Machine-learning estimates for real and hypothetical materials (not first-principles results)

ML-r²SCAN on a learned potential's paths gives Pd migration by the interstitial mechanism in Y6PdSi2 [P-62m] (path: the easiest) a migration barrier of 0.85 eV.

ML-HSE06 on a learned potential's paths gives P migration by the interstitial mechanism in In7AsP6 [R3] (path: the easiest) a migration barrier of 0.79 eV.

ML-r²SCAN on a learned potential's paths predicts that Si migration by the vacancy mechanism in ZrSi [Fm-3m] (path: the easiest) has a migration barrier of 1.61 eV.

ML-r²SCAN on a learned potential's paths predicts that Ca migration by the vacancy mechanism in Ca8TeSe7 [F-43m] (charge: 2, path: the easiest) has a migration barrier of 0.71 eV.

ML-HSE06 on a learned potential's paths predicts that gallium vacancy hopping in Ga<sub>4</sub>SnSe<sub>7</sub> [Pc] (ion charge: 2, path: the easiest) has a migration barrier of 1.01 eV.

ML-r²SCAN on a learned potential's paths gives W migration by the interstitial mechanism in W [Im-3m] (path: the easiest) a migration barrier of 0.18 eV.

ML-HSE06 on a learned potential's paths predicts that silver hopping between interstitial positions in AgZn<sub>2</sub>GaTe<sub>4</sub> [Pmn2<sub>1</sub>] (ion charge: 1, path: the easiest) has a migration barrier of 0.23 eV.

ML-r²SCAN on a learned potential's paths predicts that calcium vacancy hopping in Ba<sub>2</sub>Ca<sub>3</sub>Si<sub>7</sub> [P-62m] (path: the easiest) has a migration barrier of 1.20 eV.